Neural-network predictions for possibly hypothetical materials:

Calculations on a pair of Pd_Sc and Sc_Pd antisite defects in PPdSc (space group P6̄m2, No. 187) (charge: 0) with ML-r²SCAN yield an antisite pair formation energy (nearby sites) of 3.7 eV.
With ML-r²SCAN, we obtain for a pair of Li_Ti and Ti_Li antisite defects in LiN₄Ta₂Ti (space group P3̄m1, No. 164) (charge: 0) an antisite pair formation energy (nearby sites) of 0.5 eV.
Calculations on a pair of Sc_Zr and Zr_Sc antisite defects in ScTe₄Zr₃ (space group Pm3̄m, No. 221) (charge: 0) with ML-r²SCAN yield an antisite pair formation energy (nearby sites) of -0.2 eV.
With ML-r²SCAN, we obtain for a pair of Pd_Ti and Ti_Pd antisite defects in Au₃PdTi₄ (space group Amm2, No. 38) (charge: 0) an antisite pair formation energy (nearby sites) of 0.7 eV.
Calculations on Rh and Ge on each other's sites in RhGe (space group Pm-3m) (charge: 0) with ML-r²SCAN yield an antisite pair formation energy (nearby sites) of 1.4 eV.
With ML-r²SCAN, we obtain for Rh and Pt on each other's sites in Pt3Rh (space group Pm-3n) (charge: 0) an antisite pair formation energy (nearby sites) of 0.1 eV.
With ML-r²SCAN, we obtain for In and Mg on each other's sites in MgInON (space group Pca21) (charge: 0) an antisite pair formation energy (nearby sites) of 0.5 eV.
With ML-r²SCAN, we obtain for a pair of Cu_Sc and Sc_Cu antisite defects in CCu₂Sc₆ (space group P2₁/c, No. 14) (charge: 0) an antisite pair formation energy (nearby sites) of 2.2 eV.